{"compound": "Pnma TiB(001) on F-43m BP(111)B, fit 2", "method": "ML-r2SCAN+rVV10 with HSE06 band edges", "remark": "this method failed a lab check", "Schottky barrier height for electrons [eV]": 1.0}
{"compound": "La6Pd13Zn4", "space_group": "Im-3m", "system": "Pd and Zn on each other's sites, charge: 0", "method": "ML-r2SCAN meta-GGA", "formation energy of a close antisite pair [eV]": 0.9}
{"compound": "V₂O₅", "space_group": "#12", "method": "ML-r2SCAN meta-GGA", "shear modulus [GPa]": 36}
{"compound": "SrAg₂SiS₄", "space_group": "#23", "system": "In replacing Si, in the growth that favours it most", "method": "ML-r2SCAN with HSE06 band edges", "remark": "further charges may be stable", "formation energy ΔEf with the Fermi level at the center of the bandgap [eV]": -0.5}
{"compound": "Sc3Pd4Sb4", "space_group": "Pm", "method": "ML-r2SCAN meta-GGA", "bulk modulus K [GPa]": 100}
{"compound": "amorphous Hf77La23 oxynitride with 22% N", "method": "ML-r2SCAN meta-GGA", "remark": "a learned potential made the glass", "static relative permittivity εr": 23}
{"compound": "K2PbMnCl6", "space_group": "C2/m", "method": "ML-r2SCAN+U+rVV10", "me* [m0]": 1.1}
{"compound": "Ti₃Ga", "space_group": "#59", "system": "Ga–Ti exchange defect, charge: 0", "method": "ML-r2SCAN meta-GGA", "formation energy of a close antisite pair [eV]": 1.2}
{"compound": "amorphous NbInO4 on GaN", "method": "ML-r2SCAN with hybrid band edges", "remark": "a learned potential made the glass; this method failed a lab check", "conduction band offset of NbInO₄ with respect to GaN [eV]": 0.3}
{"compound": "Pb₂Be₈AlTaO₁₄", "space_group": "#26", "method": "ML-r2SCAN meta-GGA", "r2SCAN high-frequency relative permittivity": 4.0}
{"compound": "Mn₃Fe₆Sn₁₀S₂₄", "space_group": "#2", "method": "ML-r2SCAN meta-GGA", "static relative permittivity": 36}
{"compound": "stack with Na oxide between amorphous SiO₂ and amorphous HfO₂", "method": "ML-r2SCAN meta-GGA", "remark": "a learned potential made the glass; this method failed a lab check; the HfO2 is largely crystalline", "ΔVT [V]": -1.63}
{"compound": "Ni₇B₂TeBr₂O₂₀", "space_group": "#182", "system": "(112̄0) slab, from the bulk band edges", "method": "ML-HSE06 hybrid DFT", "ionization potential [eV]": 7.6}
{"compound": "C₁₂H₁₄N₄O₂", "space_group": "#14", "method": "ML-HSE06 hybrid DFT", "predicted energy gap [eV]": 3.9}
{"compound": "Zn₈In₁₂Ga₇Sb", "space_group": "#25", "method": "ML-r2SCAN meta-GGA", "ΔHf [eV atom⁻¹]": 0.1}
{"compound": "MgIn₂HfN₄", "space_group": "#7", "system": "(010) slab", "method": "ML-r2SCAN+rVV10", "ionization potential [eV]": 4.9}
{"compound": "B₀.₈₉La₀.₁₁O₀.₇₂N₀.₅₂ glass", "method": "ML-r2SCAN meta-GGA", "remark": "a learned potential made the glass", "static relative permittivity εr": 6.9}
{"compound": "Ca7MgF16", "space_group": "Fm-3m", "system": "(100) surface", "method": "ML-r2SCAN meta-GGA", "γ_surf [J/m2]": 0.7}
{"compound": "FrNa₂P", "space_group": "#59", "method": "ML-r2SCAN meta-GGA", "bulk modulus K [GPa]": 16}
{"compound": "Rb₂ZnH₄", "space_group": "#62", "system": "Cu replacing Zn", "method": "ML-DD-RSH-CAM", "remark": "further charges may be stable", "acceptor ionization energy (0/-) [eV]": 4.1}
{"compound": "Ba₂Cu₂Si", "space_group": "#166", "method": "ML-r2SCAN+rVV10", "shear modulus [GPa]": 11}
{"compound": "Ca5PdGa2", "space_group": "I4/mcm", "method": "ML-r2SCAN meta-GGA", "predicted energy gap [eV]": 0.0}
{"compound": "LiTcF₅", "space_group": "#15", "method": "ML-r2SCAN meta-GGA", "hole effective mass [m0]": 11}
{"compound": "BeSiAsP", "space_group": "#24", "system": "Cr replacing Be, in the growth that favours it most", "method": "ML-r2SCAN with HSE06 band edges", "remark": "further charges may be stable", "formation energy ΔEf with the Fermi level at the center of the bandgap [eV]": 1.4}
{"compound": "MgSnSe₂", "space_group": "#166", "system": "(101̄4) slab, from the bulk band edges", "method": "ML-HSE06 hybrid DFT", "ionization potential [eV]": 4.0}
{"compound": "CdGa₂O₄", "space_group": "#227", "system": "Cd-on-Ga antisite", "method": "ML-r2SCAN with HSE06 band edges", "remark": "further charges may be stable", "acceptor ionization energy (0/-) [eV]": 1.2}
{"compound": "N₀.₈₆H₀.₁₄ glass (density 2.482 g/cm³)", "method": "ML-r2SCAN+rVV10", "remark": "a learned potential made the glass", "E-modulus [GPa]": 198}
{"compound": "MgTaVO₆", "space_group": "#102", "system": "at 300 K", "method": "ML-r2SCAN meta-GGA", "isotope-pure lattice thermal conductivity (LTC) [W/m-K]": 4}
{"compound": "Fr₂KSb", "space_group": "#129", "system": "Sb monovacancy", "method": "ML-HSE06 hybrid DFT", "remark": "further charges may be stable", "(+/0) thermodynamic transition level above the valence band edge [eV]": 0.9}
{"compound": "P6₃mc CdSe(0001)A/Fm3̄m CdO(100), fit 2", "method": "ML-r2SCAN+rVV10", "remark": "this method failed a lab check", "interface separation energy [J/m2]": 0.7}
{"compound": "Th₂Zr₄V₂P₆N₃", "space_group": "#221", "method": "ML-r2SCAN meta-GGA", "bulk modulus K [GPa]": 147}
{"compound": "Ge₀.₆₇Ca₀.₃₃O₀.₉₁N₀.₅₁ glass", "method": "ML-r2SCAN+rVV10", "remark": "a learned potential made the glass", "E-modulus [GPa]": 87}